Task: estimate the ML-r²SCANh result for CuCrHfS4 (Imma).
Answer: E_f -1.31 eV atom⁻¹

Task: estimate the ML-r2SCAN result for Na₁₅Mn₄Fe₃Ru₃O₂₄ (P-31c).
Answer: E_f -1.80 eV atom⁻¹

Q: What does ML-r2SCAN give for AgZnAs (I4₁md)?
A: The E_f is -0.05 eV atom⁻¹.

Task: estimate the ML-r²SCAN+U result for Sr₁₅LuCu₁₆Te₄₈ (R3).
Answer: E_f -0.81 eV atom⁻¹